Properties predicted by machine learning for possibly hypothetical materials (not first-principles results):

When La(111) on Ti2N(110) (anti-rutile structure) is calculated with ML-r2SCAN+rVV10 (remark: this method failed a lab check), the reversible work per unit area to separate the interface into two free surfaces is 2.57 J m⁻².
We ran ML-r2SCAN+rVV10 on Tl (0001) on top of lithiophosphate-type Li3PO4 (010) (remark: this method failed a lab check) and found that its reversible work per unit area to separate the interface into two free surfaces is 0.34 J m⁻².
We ran ML-r2SCAN+rVV10 on Ru(0001) on W2B(101) (CuAl2 structure) (remark: this method failed a lab check) and found that its reversible work per unit area to separate the interface into two free surfaces is 5.51 J m⁻².
We ran ML-r2SCAN+rVV10 on In (101) on top of Pd-terminated delafossite-type PdCoO2 (0001) (remark: this method failed a lab check) and found that its reversible work per unit area to separate the interface into two free surfaces is 3.70 J m⁻².